ML-r2SCAN predicts that cubic Al₄N in Pm3̄m (remark: without LO-TO splitting) has a highest optical phonon frequency at Γ of 549 cm-1.